Surrogate-model predictions (not first-principles results):

triclinic C12H21CuO2Ge (space group P-1, No. 2) by ML-r2SCAN+rVV10 → conduction-band effective mass 4 m_0
C8H4Ni2IN5 (space group C2/c) by ML-r2SCAN+rVV10 → conduction-band effective mass 8 m_0
triclinic rubidium hexafluorouranate(IV) (space group P-1, No. 2) by ML-r2SCAN+rVV10 → conduction-band effective mass 29 m_0
tetragonal Cu1 In1 Mg2 Te4 (space group I-42m, No. 121), carriers: electrons by ML-HSE06 with spin-orbit coupling where it matters, over all directions → conduction-band effective mass 0.19 m_0
monoclinic O6 Po1 Ti2 (space group C2/m, No. 12) by ML-r2SCAN → conduction-band effective mass 1.4 m_0
triclinic C22H22Cl2CuN2O8S2 (space group P-1, No. 2) by ML-r2SCAN+rVV10 → conduction-band effective mass 17 m_0
rhombohedral Be2 Mg1 Te5 Zn2 (space group R3m, No. 160) by ML-r2SCAN+rVV10 → conduction-band effective mass 0.4 m_0
cubic Eu2 H6 Mn1 Na1 (space group Fm-3m, No. 225) by ML-r2SCAN → conduction-band effective mass 1.1 m_0
AlRhSe3 (space group P21/m) by ML-r2SCAN+rVV10 → conduction-band effective mass 0.9 m_0
monoclinic C15H16O2Se (space group Cm, No. 8) by ML-r2SCAN+rVV10 → conduction-band effective mass 5 m_0
tetragonal Ba1 Cs2 O7 Ta2 (space group I4/mmm, No. 139) by ML-r2SCAN+rVV10 → conduction-band effective mass 0.5 m_0
orthorhombic Ag1 Cl1 Cs2 F8 (space group Immm, No. 71) by ML-r2SCAN → conduction-band effective mass 11 m_0
monoclinic Cd1 Mg6 Te8 Zn1 (space group P2_1, No. 4) by ML-r2SCAN+rVV10 → conduction-band effective mass 0.20 m_0
monoclinic (H3O)2SrCl6·8H2O (space group P2_1/c, No. 14) by ML-r2SCAN+rVV10 → conduction-band effective mass 0.5 m_0
K3Rb2Mg2Nb3Cl24 (space group P-1) by ML-r2SCAN+rVV10 → conduction-band effective mass 8 m_0
rhombohedral Lu2 Ni1 O6 Pt1 (space group R-3, No. 148) by ML-r2SCAN+U → conduction-band effective mass 3 m_0
orthorhombic S9 Se3 Sn8 Te4 (space group Cmmm, No. 65) by ML-r2SCAN+rVV10 → conduction-band effective mass 0.25 m_0
monoclinic K1 S7 Si4 (space group P2_1/m, No. 11) by ML-r2SCAN+rVV10 → conduction-band effective mass 1.3 m_0
orthorhombic Ge4 Si1 Sn3 Te12 (space group Pna2_1, No. 33) by ML-r2SCAN+rVV10, without spin-orbit coupling, over all directions → conduction-band effective mass 0.5 m_0
TlKBr2 (space group R-3m) by ML-r2SCAN+rVV10 → conduction-band effective mass 0.5 m_0
NaHgYCl6 (space group P-31c) by ML-r2SCAN+rVV10 → conduction-band effective mass 0.9 m_0
monoclinic Al12 As17 Ga6 Sb1 (space group Cc, No. 9) by ML-r2SCAN+rVV10 → conduction-band effective mass 0.26 m_0
rhombohedral In1 O6 Sb1 Zn2 (space group R3, No. 146) by ML-r2SCAN → conduction-band effective mass 0.23 m_0
C12O8I2N2Pb (space group C2/c) by ML-r2SCAN+rVV10 → conduction-band effective mass 4 m_0
monoclinic As1 Cs1 Sr1 Te3 (space group P2_1/c, No. 14) by ML-r2SCAN+rVV10 → conduction-band effective mass 0.7 m_0
triclinic Al1 Ga1 Ge5 O13 (space group P-1, No. 2) by ML-r2SCAN+rVV10 → conduction-band effective mass 0.3 m_0
Ru2SbS5Br (space group Pnma) by ML-r2SCAN → conduction-band effective mass 1.1 m_0
monoclinic ordered Ga0.125Al0.875N (space group Cm, No. 8) by ML-r2SCAN → conduction-band effective mass 0.3 m_0
trigonal Br7 Se1 Y3 (space group P3m1, No. 156) by ML-r2SCAN+rVV10 → conduction-band effective mass 1.3 m_0
monoclinic Rb2Cd(TeO4)2·6H2O (space group P2_1/c, No. 14) by ML-r2SCAN → conduction-band effective mass 0.6 m_0
CsMnICl2 (space group R-3m) by ML-r2SCAN+U+rVV10 → conduction-band effective mass 4 m_0
monoclinic Ga3 Rb4 Se9 Te4 Tl3 (space group Cc, No. 9) by ML-r2SCAN → conduction-band effective mass 1.1 m_0